Predictions of a model fitted to DFT for materials that may not exist

[ML-DFT-r2SCAN] largely disordered BeSr on amorphous ZrO2 with 4.5 O/nm² between them (remark: a learned potential made the glass): work of separation W_sep without relaxation = 3.6 J/m²
[ML-DFT-r2SCAN] Ni3Hf on an amorphous SiO2 substrate (remark: a learned potential made the glass): work of separation W_sep without relaxation = 1.2 J/m²